Predictions of a model fitted to DFT for possibly hypothetical materials (not simulated directly)

Task: estimate the ML-HSE06 result for the (010) surface of Ba14SrMn2Sn7O31 in Imm2 (from the bulk band edges).
Answer: ionization energy 3.53 eV

Q: What does an ML model of a learned potential give for amorphous SrO–GeO2–TiO2 (76 mol% SrO, 18 mol% GeO2, 6 mol% TiO2)?
A: The density is 4.28 g/cm³.

Task: estimate the ML-PBEsol result for Fe3BeSi2 in P-3m1.
Answer: shear modulus 159 GPa

Q: What does ML-r2SCAN give for Y3Lu3Hg2O6F10 in R3?
A: The hole mass is 3.8 m_e.

Task: estimate the ML-HSE06 result for Li2Tl3AgSn6Se12 in C2/m.
Answer: estimated band gap 0.00 eV

Task: estimate the ML-r2SCAN result for an isolated Sc solute atom in face-centered cubic zinc.
Answer: heat of solution from its element -1.04 eV

Task: estimate the ML-r2SCAN result for the Th–Li antisite pair in LiThNSe in R-3m (charge: 0).
Answer: energy to exchange two nearby atoms 3.54 eV

Q: What does ML-r²SCAN+rVV10 give for amorphous La2O3–Nb2O5–TiO2 (29.4 mol% La2O3, 29.4 mol% Nb2O5, 41.3 mol% TiO2) (remark: a learned potential made the glass)?
A: The density is 5.17 g/cm³.

Task: estimate the ML-r2SCAN result for amorphous SiO2/HfO2 with an oxide layer of 75% Nb and 25% Po (remark: a learned potential made the glass; this method failed a lab check; the HfO2 is largely crystalline).
Answer: threshold shift -0.645 V

Q: What does ML-r²SCAN with HSE06 band edges give for ZnSe(001) with a PtGe overlayer (remark: this method failed a lab check)?
A: The electron barrier is 1.13 eV.

Q: What does an ML model of a dielectric-dependent hybrid + SOC give for the Sr0.5Pb0.5Zr0.25Ti0.75O3/La0.5Bi0.5Sc0.5In0.5O3 heterojunction, strained to KTaO3 (001) (remark: this method failed a lab check)?
A: The hole barrier from the first layer into the second is 0.03 eV.

Task: estimate the ML-r²SCAN with HSE06 band edges result for 4H-SiC(000-1) with a Mo3Ge overlayer (remark: this method failed a lab check).
Answer: electron barrier 1.45 eV

Task: estimate the ML-r²SCAN+rVV10 result for amorphous Lu52Sb26Se22 (at.%) (remark: a learned potential made the glass).
Answer: formation energy -1.15 eV/atom

Q: What does an ML model of a dielectric-dependent hybrid + SOC give for the KTaO3/PbSn0.25Zr0.75O3 heterojunction, strained to PbHfO3 (001) (remark: this method failed a lab check)?
A: The electron barrier from the first layer into the second is 0.54 eV.

Task: estimate the ML model of a dielectric-dependent hybrid + SOC result for the LaLu0.75Sc0.25O3/Pb0.5Ba0.5HfO3 heterojunction, strained to KNbO3 (001) (remark: this method failed a lab check).
Answer: electron barrier from the first layer into the second -2.55 eV

Q: What does ML-evGW0 give for KSc2AgSe4 in P31m?
A: The estimated band gap is 2.36 eV.

Q: What does ML-r2SCAN give for Mg2Zr3N5 in C2/m?
A: The estimated band gap is 0.00 eV.

Q: What does ML-r2SCAN give for Sr4YZr2GaPt10 in Cmmm?
A: The estimated band gap is 0.00 eV.

Q: What does ML-r²SCAN+rVV10 give for monolayer SnS2 on Cu(111)?
A: The unrelaxed work of separation is 1.96 J/m².

Task: estimate the ML-r²SCAN+rVV10 with HSE06 band edges result for the AuAl2(111)–1L-SnS2 interface (remark: this method failed a lab check).
Answer: electron barrier 0.35 eV

Task: estimate the ML-r2SCAN result for a neutral O vacancy in Cu3HfO5 in P-1 (O-rich).
Answer: defect formation energy 2.62 eV

Task: estimate the ML-r2SCAN result for Nb2Pd9Sb in P4/mmm.
Answer: estimated band gap 0.00 eV

Q: What does ML-r2SCAN give for Ag with H in solid solution (700 K)?
A: The free energy of segregation to grain boundaries is 0.01 eV.

Task: estimate the ML-r2SCAN result for Os3Ir deposited on a-Al2O3 (remark: a learned potential made the glass; this method failed a lab check).
Answer: effective work function 4.70 eV